Q: What does ML-HSE06 hybrid DFT give for a (10-12)-oriented BiPbTaO6 surface (space group No. 163) (from the bulk band edges)?
A: The ionisation energy is 7.0 eV.

Task: estimate the ML-r2SCAN meta-GGA result for Mg15ZrZn2Ga3 (space group P63mc).
Answer: rigidity modulus 28 GPa

Q: What does ML-r2SCAN meta-GGA give for Cr2AlO (space group C2/c)?
A: The rigidity modulus is 74 GPa.

Q: What does ML-r2SCAN meta-GGA give for BCrSbO6 (space group No. 149)?
A: The electron band mass is 4 m0.

Q: What does ML-r2SCAN+rVV10 with HSE06 band edges give for P63/mmc Hf(10-11) on Fm-3m Li2Te(111) (remark: this method failed a lab check)?
A: The n-type SBH is 0.6 eV.

Q: What does ML-r2SCAN meta-GGA give for a (110)-oriented Rh2CoSn surface (space group No. 225)?
A: The meta-GGA (r2SCAN) adsorption energy for *N is 0.0 eV.

Task: estimate the ML-r2SCAN+U result for Ca4LaFe8Ni4O23 (space group No. 5).
Answer: estimated E_gap 0.0 eV

Task: estimate the ML-HSE06 hybrid DFT result for a (0001)-oriented Ga8Sn4Te9 surface (space group No. 148) (from the bulk band edges).
Answer: ionisation energy 4.9 eV

Q: What does ML-r2SCAN+rVV10 with HSE06 band edges give for a Td-MoTe2 contact to single-layer WSe2 (remark: this method failed a lab check)?
A: The n-type SBH is 1.2 eV.

Task: estimate the ML-HSE06 hybrid DFT result for melt-quenched amorphous Ga21.1La9.1Ta7.5O58.5N3.7 (remark: a learned potential made the glass).
Answer: estimated band gap including tail states 4.5 eV

Task: estimate the ML-r2SCAN+rVV10 with HSE06 band edges result for O_S in Tl2S3 (space group No. 62) (under the most favorable growth conditions for the defect) (remark: further charges may be stable).
Answer: formation energy for EF in the middle of the band gap 0.8 eV

Task: estimate the ML-r2SCAN meta-GGA result for a film of crystalline NbRu on Al2O3, interfacial oxygen 2 nm⁻² (remark: a learned potential made the glass).
Answer: unrelaxed W_sep 2.7 J/m²

Q: What does ML-r2SCAN, without spin-orbit coupling, over all directions give for ZnIn2SnO6 (space group R3)?
A: The electron band mass is 0.21 m0.

Q: What does ML-r2SCAN meta-GGA give for a neutral Ir vacancy in YTi2Ir3 (space group P-3m1) (Ir-rich)?
A: The E_form is 1.4 eV.

Task: estimate the ML-r2SCAN+rVV10 result for ScAlP (space group No. 62).
Answer: estimated E_gap 0.0 eV

Task: estimate the ML-r2SCAN+rVV10 result for face-centered cubic Au(111) on top of trigonal Li2ZrF6(10-11), lattice match 4 (remark: this method failed a lab check).
Answer: work of interfacial separation 0.3 J/m²

Q: What does ML-r2SCAN meta-GGA give for melt-quenched amorphous Al16.3Si8.5W7.4Hf6.6O30.7N30.7 (remark: a learned potential made the glass)?
A: The static dielectric constant ε0 is 13.

Task: estimate the ML-HSE06 + spin-orbit coupling result for Al0.25Ga0.75As/AlAs on Al0.4375Ga0.5625P(001) (remark: this method failed a lab check).
Answer: valence band step from the second layer to the first layer 0.5 eV

Task: estimate the ML-r2SCAN meta-GGA result for Gd3CuO6 (space group No. 2).
Answer: static dielectric constant 18

Q: What does ML-r2SCAN meta-GGA give for Ca4AlInF16 (space group C2/c)?
A: The electron band mass is 11 m0.

Q: What does ML-r2SCAN+rVV10 give for hexagonal Hf(10-10) on top of tetragonal CdZnTe2(100) [zincblende (110)] (remark: this method failed a lab check)?
A: The work of interfacial separation is 2.0 J/m².

Q: What does ML-r2SCAN meta-GGA give for CaCrSO6 (space group P-31c)?
A: The rigidity modulus is 63 GPa.

Task: estimate the ML-r2SCAN meta-GGA result for KCl (space group Fm-3m).
Answer: mh* 3 m0

Task: estimate the ML-r2SCAN meta-GGA result for Mg2(SeO3)F2 (space group Pnma).
Answer: static dielectric constant 6.3

Q: What does ML-r2SCAN+rVV10 give for amorphous Si12Se56S32 (remark: a learned potential made the glass)?
A: The ΔEf is -0.1 eV per atom.

Q: What does ML-r2SCAN+rVV10 with HSE06 band edges give for CuZn(110) deposited on Sn-terminated orthorhombic perovskite-type CaSnO3(010)?
A: The n-type SBH is 1.3 eV.

Task: estimate the ML-HSE06 hybrid DFT result for NiTcSbO7 (space group P-3).
Answer: ε_inf 3.9

Q: What does ML-r2SCAN meta-GGA give for WSeS (space group Pmc21)?
A: The mh* is 0.9 m0.

Q: What does ML-r2SCAN with HSE06 band edges give for Al_Cd in Cd7SnP16 (space group No. 1) (remark: further charges may be stable)?
A: The (0/-1) level relative to the valence band maximum is 1.5 eV.

Task: estimate the ML-r2SCAN meta-GGA result for Rh2Si3Bi (space group P-3m1).
Answer: plasma energy 5.0 eV

Q: What does an ML model of the study of a defect (r2SCAN+rVV10, against HSE06's band edges) give for Mg_i in NaLi2LaBi2 (space group No. 164) (remark: further charges may be stable)?
A: The defect formation energy E_f (EF at midgap, most favorable chemical potentials) is 1.3 eV.

Q: What does ML-HSE06 hybrid DFT give for CH2O2·HF (space group No. 62)?
A: The estimated E_gap is 7.6 eV.